Values estimated by a neural network for known or invented materials (not simulated directly):

formula, space group, theory, remark, result
ludwigite-type Ni₂CoO₂(BO₃), -, ML-r²SCAN+U, -, effective mass of holes 3.01 mₑ
TiSi3 on amorphous Al2O3, -, ML-r2SCAN, a learned potential made the glass, unrelaxed Wad 1.32 J/m^2
26.1In₂O₃·37.7ZnO·18.8Ga₂O₃·17.4WO₃ glass, -, ML-r²SCAN+rVV10, a learned potential made the glass, formation energy relative to the pure elements -1.88 eV/atom
RbP₅ (rubidium phosphide), F4̄3m, ML-HSE06, -, estimated electronic band gap 2.11 eV